Surrogate-model predictions

- hexagonal BN, N vacancy beside a Cl atom occupying a N site: ML-estimated HSE06 pair binding energy (Cl_N(0) + v_N(-1) → Cl_N–v_N(-1)) 1.71 eV
- monoclinic ZrO2, Sc on Zr's site next to W on Zr's site: ML-predicted HSE06 fixed-charge binding energy for Sc_Zr(0) + W_Zr(+2) → Sc_Zr–W_Zr(+2) 0.21 eV
- litharge-type SnO, I_O-Cl_i pair: ML-estimated HSE06 binding energy (positive if they attract) (I_O(+1) + Cl_i(+1) → I_O–Cl_i(+2)) -0.09 eV
- wurtzite GaN, Fe at a site normally held by Ga paired with a single Lu atom replacing Ga at nearest-neighbour distance: surrogate HSE06 pair binding energy (Fe_Ga(-1) + Lu_Ga(0) → Fe_Ga–Lu_Ga(-1)) 0.13 eV
- HfSiO4 (space group I41/amd), complex of one N atom in an interstitial position and Sb on the Hf sublattice at nearest-neighbour separation: surrogate HSE06 (remark: shallow levels aren't counted) ε(-1/-2) referenced to the valence band edge 4.94 eV
- SiO2 (space group P3221), interstitial Cu atoms in the 0 charge state, α-quartz: estimated HSE06 rate-limiting migration barrier 0.14 eV
- diamond cubic silicon (space group Fd$\bar{3}$m, No. 227), vanadium interstitial defect neighboring a vanadium interstitial defect: ML-predicted HSE06 binding energy of the complex for neutral pair from neutral constituents (energy released on pairing) 1.5 eV
- monoclinic HfO2, one Na atom in an interstitial position directly beside one O atom in an interstitial position: ML-estimated HSE06 binding energy (positive if they attract) (between neutral defects) 3.27 eV
- zinc-blende BAs, one O atom in an interstitial position directly beside one W atom in place of a host B atom: ML-HSE06 binding energy of the pair in charge state +2 0.3 eV
- CdTe (space group F-43m), mobile interstitial S, q = 0, zinc-blende: ML-estimated r2SCAN activation energy for migration 0.57 eV
- orthorhombic Si2N2O, Co_i defect and one C atom in place of a host N atom on neighbouring sites: surrogate HSE06 energy gain upon C_N(0) + Co_i(+2) → C_N–Co_i(+2) 0.69 eV
- Hf0.5Zr0.5O2 in hafnia's polar orthorhombic form, with Hf and Zr in alternate (001) planes, +3 state of interstitial As atoms: ML-estimated r2SCAN migration barrier 1.93 eV
- 4H-SiC, complex of F substituting for Si and a Be atom at an interstitial site: estimated HSE06 energy lowering upon pairing, F_Si(0) + Be_i(0) → F_Si–Be_i(0) 3.8 eV
- bulk 2H-MoS2, K_Mo-V_S complex: ML-predicted HSE06 binding energy of the pair in charge state -3 1.17 eV
- cubic Y2O3, Be_i-F_i complex: surrogate HSE06 (remark: shallow levels aren't counted) ε(+2/+1) above the valence band maximum 0.48 eV
- wurtzite AlN, Fe in place of one Al atom next to Li on the Al site: estimated HSE06 (remark: shallow levels aren't counted) (-2/-3) level measured from the valence band maximum 4.64 eV
- alpha-Al2O3 (space group R-3c), Re on Al's site next to Re on Al's site: ML-HSE06 (remark: shallow levels aren't counted) transition level for +3/+2 relative to the VBM 2.28 eV
- NiSi2 (space group Fm-3m), Mg substituting Si and migrating via a Si vacancy, fluorite-type: estimated r2SCAN activation energy for migration 1.98 eV
- GeO2, mobile interstitial Cr in the 0 charge state, rutile: estimated r2SCAN hopping barrier for long-range diffusion 1.13 eV
- cubic InP (space group F-43m), 1NN complex of N on the P sublattice with the Al_In substitutional defect: estimated HSE06 fixed-charge binding energy for Al_In(0) + N_P(0) → Al_In–N_P(0) 0 eV
- Cu2O (space group Pn-3m), vacant O site beside Ta replacing a Cu atom: ML-HSE06 complex binding energy with E_F at the valence band's top 0.1 eV
- zinc-blende GaAs (space group F-43m), substitutional Sb on the Ga site and S substituting for As on neighbouring sites: surrogate HSE06 (remark: shallow levels aren't counted) transition level above valence band (+3/+2) 0.61 eV
- C (space group Fd-3m), one O atom in an interstitial position and an interstitial Na atom on neighbouring sites: ML-estimated HSE06 neutral binding energy 0.97 eV
- rhombohedral LaAlO3, Hf-on-Al substitution immediately neighbouring Ta on the Al sublattice: ML-estimated HSE06 (remark: shallow levels aren't counted) transition level above valence band (+3/+2) 4.24 eV